Surrogate-model predictions

1. Fd-3m YNi2(111) on P6/mmm SrAg5(0001): surrogate r²SCAN+rVV10 interface separation energy 2.4 J/m2
2. PdSi(011) with a Ni$_{3}$Se$_{2}$(10$\bar{1}$1) overlayer: surrogate r²SCAN+rVV10 interface separation energy 1.4 J/m2
3. Fm-3m Au(100) on Fm-3m HfB12(110): surrogate r²SCAN+rVV10 interface separation energy 3.2 J/m2
4. RuIn$_{3}$(101) with a Ta$_{5}$Si$_{3}$(110) overlayer: surrogate r²SCAN+rVV10 (remark: this method failed a lab check: work of separation) interface separation energy 3.5 J/m2
5. BAs(110) with a ZnSe(110) overlayer: surrogate r²SCAN+rVV10 interface separation energy 0.6 J/m2
6. GaSb(100) with a NbIr(110) overlayer: surrogate r²SCAN+rVV10 (remark: this method failed a lab check: work of separation) interface separation energy 2.9 J/m2
7. GaAs(111)A with a Ba$_{2}$PCl(0001) overlayer: surrogate r²SCAN+rVV10 interface separation energy 0.6 J/m2
8. RbHoO$_{2}$(0001) with a ZnCN$_{2}$(100) overlayer: surrogate r²SCAN+rVV10 interface separation energy 0.5 J/m2
9. Ni(111) on V2O5(001) (shcherbinaite structure): surrogate r²SCAN+rVV10 (remark: this method failed a lab check: a work of adhesion's change between two substrates) work of interfacial separation per unit area 1.3 J/m2
10. IrO$_{2}$(101) with a ZrH$_{2}$(101) overlayer: surrogate r²SCAN+rVV10 interface separation energy 4.2 J/m2
11. SnO$_{2}$(100) with a ZrTe(11$\bar{2}$0) overlayer: surrogate r²SCAN+rVV10 (remark: this method failed a lab check: work of separation) interface separation energy 2.6 J/m2
12. cubic SrZrO$_{3}$(100) with a TaO$_{2}$(110) overlayer: surrogate r²SCAN+rVV10 (remark: this method failed a lab check: work of separation) interface separation energy 2.1 J/m2
13. Fm-3m HoAs(100) on Pm-3m BaMoO3(100): surrogate r²SCAN+rVV10 interface separation energy 2.6 J/m2
14. Gd$_{2}$BiO$_{2}$(101) with a Pd$_{3}$Sn(110) overlayer: surrogate r²SCAN+rVV10 interface separation energy 1.9 J/m2
15. Na(110) with a Mo$_{3}$Te$_{4}$(10$\bar{1}$1) overlayer: surrogate r²SCAN+rVV10 interface separation energy 1.3 J/m2
16. YRh$_{2}$(110) with a VNi$_{3}$(101) overlayer: surrogate r²SCAN+rVV10 interface separation energy 4.8 J/m2